Compound	Theory	Remark	n-type Schottky barrier height [eV]
Fm-3m Al(110) on R-3m B6As(10-11)	ML-r²SCAN+rVV10 with HSE06 band edges	this method failed a lab check	1.42
cubic ErAs(100) deposited on cubic SrTiO₃(100)	ML-r²SCAN+rVV10 with HSE06 band edges	this method failed a lab check; 4f levels left out	0.22
tetragonal Mn₂Au(001) deposited on hexagonal Al₅C₃N(0001)	ML-r²SCAN+rVV10 with HSE06 band edges	this method failed a lab check	0.51
Pm-3n V3Si(100) on R-3m CdCN2(01-12)	ML-r²SCAN+rVV10 with HSE06 band edges	this method failed a lab check	1.60
cubic HfRu(110) deposited on monoclinic ZnSiO₃(100)	ML-r²SCAN+rVV10 with HSE06 band edges	this method failed a lab check	1.09
cubic Ta(110) deposited on tetragonal BaS₃(001)	ML-r²SCAN+rVV10 with HSE06 band edges	this method failed a lab check	0.80
cubic Au(100) deposited on cubic CaS(100), lattice match 2	ML-r²SCAN+rVV10 with HSE06 band edges	this method failed a lab check	1.42
Pm-3m VIr3(100) on P21 Te2O5(001)	ML-r²SCAN+rVV10 with HSE06 band edges	this method failed a lab check	0.76
tetragonal Fe₂B(001) deposited on rhombohedral B₆As(10-11)	ML-r²SCAN+rVV10 with HSE06 band edges	this method failed a lab check	1.45
cubic Au(110) deposited on rhombohedral AlF₃(10-14)	ML-r²SCAN+rVV10 with HSE06 band edges	this method failed a lab check	2.74
monoclinic TiO(201) deposited on monoclinic HfS₃(001)	ML-r²SCAN+rVV10 with HSE06 band edges	this method failed a lab check	0.14
cubic Ni₃Ge(100) deposited on orthorhombic SiS₂(010)	ML-r²SCAN+rVV10 with HSE06 band edges	this method failed a lab check	2.09
cubic Al(110) deposited on orthorhombic Ca₂Ge(100), lattice match 2	ML-r²SCAN+rVV10 with HSE06 band edges	this method failed a lab check	0.36
orthorhombic Nb₃B₄(001) deposited on rhombohedral Zn₂SiO₄(11-20)	ML-r²SCAN+rVV10 with HSE06 band edges	this method failed a lab check	1.19
monoclinic CuAl(001) deposited on rhombohedral Ba₃Nb₂O₈(0001)	ML-r²SCAN+rVV10 with HSE06 band edges	this method failed a lab check	1.15
tetragonal NbAs(001) deposited on tetragonal InGaAs₂(112) [zincblende (110)]	ML-r²SCAN+rVV10 with HSE06 band edges	this method failed a lab check	0.17
cubic Pd₃Sn(100) deposited on orthorhombic MgNb₂O₆(010)	ML-r²SCAN+rVV10 with HSE06 band edges	this method failed a lab check	1.61
hexagonal Ti₃AlC₂(0001) deposited on cubic InP(110)	ML-r²SCAN+rVV10 with HSE06 band edges	this method failed a lab check	0.24
hexagonal Zr(0001) deposited on rhombohedral InF₃(10-14), lattice match 2	ML-r²SCAN+rVV10 with HSE06 band edges	this method failed a lab check	0.15
tetragonal Pt₂Si(112) deposited on orthorhombic MoO₃(100)	ML-r²SCAN+rVV10 with HSE06 band edges	this method failed a lab check	0.28
cubic Pd(110) deposited on cubic InAs(110)	ML-r²SCAN+rVV10 with HSE06 band edges	this method failed a lab check	-0.26
Fm-3m ThN(100) on Fm-3m CaS(100)	ML-r²SCAN+rVV10 with HSE06 band edges	this method failed a lab check	0.17
tetragonal Hf₂Si(101) deposited on tetragonal SnO₂(100), lattice match 2	ML-r²SCAN+rVV10 with HSE06 band edges	this method failed a lab check	-0.56
orthorhombic NiSi(001) deposited on cubic LiF(100)	ML-r²SCAN+rVV10 with HSE06 band edges	this method failed a lab check	4.95